Output of a DFT surrogate (not calculations).

We ran ML-r2SCAN+rVV10 with HSE06 band edges on a film of TaC(100) on BaCl2(100) (remark: this method failed a lab check) and found that its Schottky barrier Φn is 1.6 eV.
When a film of Au(100) on YTaO4(001), fit 2 is calculated with ML-r2SCAN+rVV10 with HSE06 band edges (remark: this method failed a lab check), the Schottky barrier Φn is 1.6 eV.
We ran ML-r2SCAN+rVV10 with HSE06 band edges on a film of Zr(0001) on Bi2Te3(0001) (remark: this method failed a lab check) and found that its Schottky barrier Φn is -0.6 eV.
When a film of PdCoO2(01-12) on Li3TaO4(001) is calculated with ML-r2SCAN+rVV10 with HSE06 band edges (remark: this method failed a lab check), the Schottky barrier Φn is 3.0 eV.
We ran ML-r2SCAN+rVV10 with HSE06 band edges on a film of fcc Co(111) on CaMg2As2(0001) (remark: this method failed a lab check) and found that its Schottky barrier Φn is 0.7 eV.
We ran ML-r2SCAN+rVV10 with HSE06 band edges on a film of CoAl(110) on MnTe(10-10) (remark: this method failed a lab check) and found that its Schottky barrier Φn is 0.8 eV.
When a film of Ti(0001) on B6P(10-11) is calculated with ML-r2SCAN+rVV10 with HSE06 band edges (remark: this method failed a lab check), the Schottky barrier Φn is 1.1 eV.
We ran ML-r2SCAN+rVV10 with HSE06 band edges on a film of V(110) on SiGe(110) (remark: this method failed a lab check) and found that its Schottky barrier Φn is 0.6 eV.
When Pm-3m ZrIr3(100) on I-4 InPS4(100) is calculated with ML-r2SCAN+rVV10 with HSE06 band edges (remark: this method failed a lab check), the Schottky barrier Φn is 1.9 eV.
When a film of MgPd(110) on MgBe2N2(10-11) is calculated with ML-r2SCAN+rVV10 with HSE06 band edges (remark: this method failed a lab check), the Schottky barrier Φn is 3.7 eV.
We ran ML-r2SCAN+rVV10 with HSE06 band edges on Fm-3m Th(100) on P2/c ZnWO4(010) (remark: this method failed a lab check) and found that its Schottky barrier Φn is 0.3 eV.
We ran ML-r2SCAN+rVV10 with HSE06 band edges on a film of Nb3Pt(110) on CaO(100) (remark: this method failed a lab check) and found that its Schottky barrier Φn is 1.3 eV.
We ran ML-r2SCAN+rVV10 with HSE06 band edges on a film of NiTe2(0001) on Cs2P3(001) (remark: this method failed a lab check) and found that its Schottky barrier Φn is 1.3 eV.
When a film of Hf3Ge(100) on ScN(100) [F-43m] is calculated with ML-r2SCAN+rVV10 with HSE06 band edges (remark: this method failed a lab check), the Schottky barrier Φn is 0.7 eV.
When I4/mmm WSi2(001) on P4/nmm SrHCl(001) is calculated with ML-r2SCAN+rVV10 with HSE06 band edges (remark: this method failed a lab check), the Schottky barrier Φn is 2.4 eV.
When a film of SmRh(111) on MgAl2O4(111) is calculated with ML-r2SCAN+rVV10 with HSE06 band edges (remark: this method failed a lab check; 4f levels left out), the Schottky barrier Φn is 2.4 eV.
When Im-3m Na(110) on P63mc BeO(10-10) is calculated with ML-r2SCAN+rVV10 with HSE06 band edges (remark: this method failed a lab check), the Schottky barrier Φn is 3.9 eV.
We ran ML-r2SCAN+rVV10 with HSE06 band edges on Fm-3m Pt(111) on I41/amd GdPS4(100) (remark: this method failed a lab check; 4f levels left out) and found that its Schottky barrier Φn is 1.5 eV.
We ran ML-r2SCAN+rVV10 with HSE06 band edges on a film of Ag(111) on CaWO4(001) (remark: this method failed a lab check) and found that its Schottky barrier Φn is 1.0 eV.
When a film of FeRh(110) on AlInAs2(001) [zincblende (100)] is calculated with ML-r2SCAN+rVV10 with HSE06 band edges (remark: this method failed a lab check), the Schottky barrier Φn is 0.7 eV.
We ran ML-r2SCAN+rVV10 with HSE06 band edges on a film of VTc(110) on MgV2O6(001) (remark: this method failed a lab check) and found that its Schottky barrier Φn is 0.6 eV.
When a film of LaCu2(10-11) on PdSe(001) is calculated with ML-r2SCAN+rVV10 with HSE06 band edges (remark: this method failed a lab check), the Schottky barrier Φn is 0.1 eV.
We ran ML-r2SCAN+rVV10 with HSE06 band edges on a film of NiTe2(0001) on ε-GaSe(0001), fit 2 (remark: this method failed a lab check) and found that its Schottky barrier Φn is 0.9 eV.
We ran ML-r2SCAN+rVV10 with HSE06 band edges on a film of Ag(111) on LiOH(001) (remark: this method failed a lab check) and found that its Schottky barrier Φn is 3.5 eV.
When Fm-3m Cu(100) on P-3m1 MgBr2(0001), fit 2 is calculated with ML-r2SCAN+rVV10 with HSE06 band edges (remark: this method failed a lab check), the Schottky barrier Φn is 1.3 eV.
We ran ML-r2SCAN+rVV10 with HSE06 band edges on a film of TiC(100) on ZnAl2S4(111) (remark: this method failed a lab check) and found that its Schottky barrier Φn is 2.0 eV.
When a film of YMg(110) on ScVO4(101) is calculated with ML-r2SCAN+rVV10 with HSE06 band edges (remark: this method failed a lab check), the Schottky barrier Φn is 0.3 eV.
When a film of Mo3B2(100) on Sb2Te3(0001) is calculated with ML-r2SCAN+rVV10 with HSE06 band edges (remark: this method failed a lab check), the Schottky barrier Φn is 0.0 eV.
When a film of Zn(0001) on CdBr2(0001) [4H polytype], fit 2 is calculated with ML-r2SCAN+rVV10 with HSE06 band edges (remark: this method failed a lab check), the Schottky barrier Φn is 0.2 eV.
When a film of Dy(10-10) on Xe(111) is calculated with ML-r2SCAN+rVV10 with HSE06 band edges (remark: this method failed a lab check; 4f levels left out), the Schottky barrier Φn is 1.7 eV.
When a film of CoSi2(111) on K2S3(010), fit 3 is calculated with ML-r2SCAN+rVV10 with HSE06 band edges (remark: this method failed a lab check), the Schottky barrier Φn is 1.0 eV.
When a film of PrMg(100) on tetragonal HfO2(100) is calculated with ML-r2SCAN+rVV10 with HSE06 band edges (remark: this method failed a lab check; 4f levels left out), the Schottky barrier Φn is 1.4 eV.